Learned estimates of DFT results for real and hypothetical materials (not first-principles results).

We ran ML-HSE06 on Rb<sub>20</sub>TcH<sub>3</sub>Br<sub>11</sub>Cl<sub>10</sub> (P-1, #2) and found that its predicted band gap is 3.47 eV.
When Ca3MgZn4Ge8As16 (Aem2) is calculated with ML-HSE06, the predicted band gap is 0.74 eV.
We ran ML-HSE06 on Ba<sub>5</sub>U<sub>3</sub>V<sub>2</sub>B<sub>4</sub>O<sub>24</sub> (Fmmm, #69) and found that its predicted band gap is 2.89 eV.
We ran an ML model of an optimally tuned hybrid with spin-orbit coupling on NaIn<sub>3</sub>P<sub>2</sub>S<sub>10</sub> (Pna2<sub>1</sub>, #33) and found that its predicted band gap is 3.67 eV.
When Cd<sub>2</sub>ZnTe<sub>2</sub>Se (Cmc2<sub>1</sub>, #36) is calculated with ML-DD-r²SCANH with spin-orbit coupling, the predicted band gap is 1.86 eV.
We ran ML-HSE06 on Li<sub>2</sub>CdSi (Fm-3m, #225) and found that its predicted band gap is 0.00 eV.
When Ce<sub>3</sub>Ag<sub>2</sub>Se<sub>6</sub>I<sub>6</sub>Cl<sub>2</sub> (C2/m, #12) is calculated with ML-HSE06, the predicted band gap is 0.64 eV.
When Cd<sub>2</sub>Ga<sub>3</sub>HgSb<sub>3</sub>Te<sub>3</sub> (Pmm2, #25) is calculated with ML-DD-RSH-CAM with spin-orbit coupling, the predicted band gap is 0.57 eV.